ML estimates for known or invented materials (not simulated directly).

Task: estimate the ML-r²SCAN+rVV10 with HSE06 band edges result for ML PtTe2 on an In(101) electrode (remark: this method failed a lab check).
Answer: Schottky barrier height for electrons 0.60 eV

Task: estimate the ML-r²SCAN+rVV10 result for ordered Ba0.5Sr2.5Bi2 (space group C2/m).
Answer: shear elastic modulus 13.2 GPa

Q: What does ML-HSE06 give for Ba5GaB4O12 (space group R3) (remark: without LO-TO splitting)?
A: The highest optical phonon frequency at Γ is 1326 cm⁻¹.

Q: What does ML-HSE06 give for RbNi2IO6 (space group R3)?
A: The predicted electronic band gap is 3.48 eV.

Q: What does ML-r²SCAN with HSE06 band edges give for the ScNi/InGaP2(001) interface (remark: this method failed a lab check)?
A: The Schottky barrier height for electrons is 0.52 eV.

Q: What does ML-r²SCAN with HSE06 band edges give for the Au2Bi/ZnO(0001) interface (remark: this method failed a lab check)?
A: The Schottky barrier height for electrons is -0.23 eV.

Q: What does ML-r²SCAN give for amorphous Co48Al30B22 oxide (remark: a learned potential made the glass)?
A: The static dielectric constant is 9.3.

Q: What does ML-r²SCAN+rVV10 with HSE06 band edges give for Im-3m Cs(111) on Fm-3m Cs2ZrCl6(110) (remark: this method failed a lab check)?
A: The Schottky barrier height for electrons is 0.34 eV.

Q: What does an ML model of the study of adsorption in HSE06+D4 (starting from r²SCAN's structures) give for K5PaO5 (10-1) (space group C2/m)?
A: The S adsorption energy (HSE06+D4) is -0.90 eV.

Task: estimate the ML-HSE06 result for CuP2O4 (space group P42/mbc).
Answer: ε_∞ 3.09

Q: What does ML-r²SCAN give for a V_Ga^0 center in gallium arsenide (space group F-43m) (Ga-rich)?
A: The formation energy is 3.64 eV.

Task: estimate the ML-r²SCAN result for Hg4AuCu (112) (space group P4/mmm).
Answer: work function Φ 4.24 eV